formula; space group; system; theory; formation energy [eV]
Na2Sr2UO2S4; P-1; neutral oxygen monovacancy, O-rich; ML-r²SCAN; 4.75
SrMn2AsC; Cmcm; neutral carbon monovacancy, C-rich; ML-r²SCAN; 1.15
As2TeS2; Cm; neutral sulfur monovacancy, S-rich; ML-r2SCAN+rVV10; 1.10
Ti8CPt7; Fm-3m; neutral platinum monovacancy, Pt-rich; ML-r²SCAN; 2.22
TiGd3Tb4N8; R-3m; neutral N vacancy, N-rich; ML-r²SCAN; 3.47
In4Pd9Se17; Cmc21; neutral Se vacancy, Se-rich; ML-r²SCAN; 1.57
Sr3CuTiO6; C2/c; neutral oxygen monovacancy, O-rich; ML-r²SCAN; 3.72
PdSe2; P-3m1; neutral palladium monovacancy, Pd-rich; ML-r2SCAN+rVV10; 2.25
K2Ca6Mn8H3Ge15BO45; P1; neutral germanium monovacancy, Ge-rich; ML-r2SCAN+U; 0.70
BeZn2Ga3Si3P9; Cc; neutral phosphorus monovacancy, P-rich; ML-r²SCAN; 3.27
CeFe3B2; Cmmm; neutral boron monovacancy, B-rich; ML-r²SCAN; 1.83
LaGdO2; R-3m; neutral lanthanum monovacancy, La-rich; ML-r²SCAN; 1.69